# Properties predicted by machine learning for possibly hypothetical materials

Calculations on Nd2Mn5Ga3Pd5Pb in P1 with ML-r2SCAN yield a plasma frequency of 2.16 eV.
With ML-r2SCAN+rVV10, we obtain for Ba2AgFe in R3m a plasma frequency of 1.90 eV.
Calculations on Hf14Zn2InS27 in P31m with ML-r2SCAN yield a plasma frequency of 1.44 eV.
With ML-r2SCAN, we obtain for Hf16CoSi2C6 in I41/acd a plasma frequency of 1.85 eV.